Zn2Ge3O8 (P4_332), interchange of one Ge atom and one Zn atom, charge: 0 by ML-r2SCAN -> energy to exchange two nearby atoms 2.06 eV
Ca5(AlO3)3F (Cm) by ML-r2SCAN -> mean electron effective mass 0.52 m_e
La2O3-Nb2O5-SiO2 glass (molar ratio 61.5:22:16.5) by ML-r²SCAN+rVV10 (remark: a learned potential made the glass) -> formation energy -3.50 eV/atom
In0.5625Al0.4375As0.5625P0.4375–In0.5Ga0.5As0.875Sb0.125 heterointerface, pseudomorphic on ZnTe(110) by ML-HSE06 + spin-orbit coupling (remark: this method failed a lab check) -> hole barrier from the first layer into the second -0.44 eV
Ni on AlAs(001) by ML-r2SCAN -> interface energy 0.91 J/m²
SrMg2O3 (P42/mnm), Mg and Sr on each other's sites, charge: 0 by ML-r²SCAN+U -> energy to exchange two nearby atoms 2.74 eV
monoclinic ZrTe3(001)/rhombohedral NaBiO3(0001) by ML-r²SCAN+rVV10 (remark: this method failed a lab check) -> work of separation 0.27 J/m²
Ge22H36C11O9 (P-1) by ML-r2SCAN (remark: without LO-TO splitting) -> highest zone-center phonon frequency 3143 cm-1
tetragonal Nb5Te4(110)/cubic BaO(100) by ML-r²SCAN+rVV10 (remark: this method failed a lab check) -> work of separation 0.70 J/m²
thallium neptunium oxide Tl2Np2O7 (C2/m) by ML-HSE06 -> formation energy -2.29 eV/atom
Cu8HfMo7F48 (R-3) by ML-r²SCAN+U -> formation energy -2.50 eV/atom
Zr2Ir (I4/mcm), (110) surface by ML-r2SCAN -> surface energy 1.94 J/m2
TiAlGa2Ge2Ru4 (P6_3mc) by ML-r2SCAN -> plasma frequency 3.33 eV
a-SiO2/(P,Ti)Ox/a-HfO2 (P:Ti = 75:25 in the interlayer) by ML-r2SCAN (remark: a learned potential made the glass; this method failed a lab check; the HfO2 is largely crystalline) -> threshold shift -0.424 V
intermetallic CaIrPdSn2 (I-4m2) by ML-r²SCAN, quasi-harmonic to first order -> mean linear thermal expansion at 300 K by r2SCAN 12.5 10⁻⁶/K
ZrMo3N (P4/nmm), (001) surface by ML-r2SCAN -> work function 2.78 eV
Sr3VSnSbO10 (P-31c) by ML-r2SCAN -> formation energy -2.51 eV/atom
Ca5Cd2Ge2P6 (P21/m) by ML-r2SCAN -> shear modulus 36.2 GPa
1T-PtTe2(0001)/hexagonal LiO(0001) stack by ML-r²SCAN+rVV10 with HSE06 band edges (remark: this method failed a lab check) -> electron barrier 3.25 eV
indium hafnium tantalum oxide InHfTaO6 (P-31c) by ML-r2SCAN -> mean electron effective mass 0.69 m_e
KBiS2 (R-3m), (10-11) surface, from the bulk band edges by ML-HSE06 -> ionization energy 4.69 eV
intermetallic Ir5Co (Cmmm) by ML-r2SCAN -> bulk modulus 334 GPa
beta-RbSmMo2O8, calculated at 300 K by ML-r2SCAN -> isotopically pure lattice thermal conductivity 1.19 W/(m K)
SiO2-SrO-ZrO2 glass (molar ratio 55:33:12) by ML-r²SCAN+rVV10 (remark: a learned potential made the glass) -> density 3.51 g/cm³